Rough figures, taken from calculations and perturbed at random

Within approximate HSE06, the La_Al-H_i pair in α-Al2O3 is found to have a complex binding energy for total charge -1 of 0.26 eV.